None of the values below was calculated or measured; each is a machine-learned estimate of what the named method would yield. Some random noise has been added.

With ML-estimated r2SCAN, the relaxed work of separation (cost per unit area of detaching the film, with the impurity on the more favourable face) for the Cu(111)/Ti2N(111) (anti-rutile structure) junction incorporating 9.3 B atoms per square nanometre (remark: not checked against measurements) is 3.4 J/m².
As for the interface between Pd(111) and anti-CdI2-type Ta2C(01-12) containing 1.3e15 C atoms per square centimetre (remark: not checked against measurements), the work of separation (relaxed, with the impurity staying on whichever surface gives the lower energy) with ML-estimated r2SCAN comes out at 2.3 J/m2.
In the case of the Mg(0001)/MoB2(10-14) (rhombohedral MoB2 structure) junction incorporating 2.6 atoms of H per square nanometre (remark: this method has passed no lab check, and failed one on pairs that react), the separation energy per unit area (after relaxation, impurity kept on the side that minimizes the energy) from ML-estimated r2SCAN+rVV10 is 2.3 J/m2.
This section concerns ZrO2(001) (tetragonal zirconia structure) coated with In(101), with 4.8e14 Cl atoms per square centimetre at the boundary (remark: this method failed a lab check: a work of adhesion's change between two substrates), whose relaxed separation energy per unit area in ML-estimated r2SCAN+rVV10 is 0.6 J/m2.
ML-estimated r2SCAN puts the work of separation after relaxation for an interface holding Mn at a coverage of 0.80 ML between Ce(001) and Ta2C(01-11) (anti-CdI2 structure) (remark: not checked against measurements) at 3.48 J/m².
Evaluating the relaxed work of adhesion for Cu(111)/Li2SiO3(100) (lithium metasilicate structure) with B at a coverage of 0.38 ML between film and substrate (remark: this method failed a lab check: a work of adhesion's change between two substrates) with ML-estimated r2SCAN+rVV10 gives 0.9 J/m².
For reference, the ML-estimated r2SCAN+rVV10 work of separation after relaxation for the Bi(0001)/niobium monoxide-type NbO(110) boundary decorated with 6.0 atoms/nm² of O (remark: this method has passed no lab check, and failed one on pairs that react) is 0.7 J/m2.
ML-estimated r2SCAN relaxed work of adhesion for a layer of Au(111) on a substrate of rock salt-type TiN(001) with S at 0.58 monolayer coverage sandwiched between them (remark: not checked against measurements): about 0.5 J/m².
Based on ML-estimated r2SCAN, the relaxed adhesion energy (work per area to split the interface, minimized over which surface keeps the impurity) for Zn(0001) bonded to B-ended CuAl2-type W2B(001) with a sheet density of 1.3e15 F atoms per cm² in between (remark: not checked against measurements) is estimated at 0.1 J/m2.
We consider an overlayer of Pt(111) on GeO2(101) (rutile structure) with 2.2e14 P atoms per square centimetre at the buried interface (remark: this method failed a lab check: a work of adhesion's change between two substrates), for which the ML-estimated r2SCAN+rVV10 relaxed separation work is 1.0 J/m².
